Within ML-r²SCAN with hybrid band edges, the AlGaAs₂–a-Si₀.₈Al₀.₂O₁.₃₈N₀.₃₅ interface (remark: a learned potential made the glass; this method failed a lab check) is found to have a ΔE_c (Si₀.₈Al₀.₂O₁.₃₈N₀.₃₅ relative to AlGaAs₂) of 2.49 eV.